lanthanum oxytelluride (I4/mmm, tetragonal), (112) surface plane by ML-r2SCAN → surface energy 0.74 J/m²
Lu2GeO5 (C2/c, monoclinic), neutral point defect V_O, O-rich by ML-r2SCAN → formation energy 3.94 eV
V5Mo2O19 (Pm) by ML-r2SCAN+U and HSE06 → static dielectric constant 29.8
Pb2CuUS5 (Cmc2_1, orthorhombic), U_Pb–Pb_U double antisite, charge: 0 by ML-r2SCAN+rVV10 → energy to exchange two nearby atoms 0.65 eV
SrAg2GaAl (Imm2, orthorhombic) by ML-r2SCAN → bulk modulus 62 GPa
hexagonal AlN(10-10) with an orthorhombic P(010) overlayer by ML-r2SCAN+rVV10 (remark: this method failed a lab check) → work of separation 0.67 J/m²
ordered Ba0.5Ca0.5Zn (Amm2, orthorhombic), (122) surface plane by ML-r2SCAN → surface energy 0.53 J/m²
CsVO2Cl2 (Pnma, orthorhombic), at a temperature of 300 K by ML-r2SCAN → isotopically pure lattice thermal conductivity 0.61 W/(m K)